# Properties predicted by machine learning for materials that may not exist (not simulated directly)

crystal & theory & valence offset (film less substrate) [eV] \\
\hline
cubic TiCoSb(110)/cubic BaSnO3(110) heterojunction & ML-r2SCAN+rVV10 with HSE06 band edges & 2.64 \\